Estimated by a model fitted to DFT

P4/mbm Mo3B2(110) on Fd-3m YPt2(110)
functional: ML-r²SCAN+rVV10
interfacial work of separation: 4.2 J m-2